Estimated by a model fitted to DFT

{"compound": "tetragonal BaMoO4(112) with an orthorhombic Pd3Te2(010) overlayer", "method": "ML-estimated r2SCAN+rVV10", "remark": "this method failed a lab check: work of separation", "ideal work of separation [J m-2]": 0.63}
{"compound": "cubic Fe3Al(100) with a cubic Au(110) overlayer", "method": "ML-estimated r2SCAN+rVV10", "ideal work of separation [J m-2]": 3.5}
{"compound": "Os(0001) on top of B-terminated ZrB2(0001)", "method": "ML-estimated r2SCAN+rVV10", "remark": "this method has passed no lab check, and failed one on pairs that react", "ideal work of separation [J m-2]": 5.43}
{"compound": "I4/mcm Co2B(101) on Fm-3m Rh(110)", "method": "ML-estimated r2SCAN+rVV10", "ideal work of separation [J m-2]": 4.39}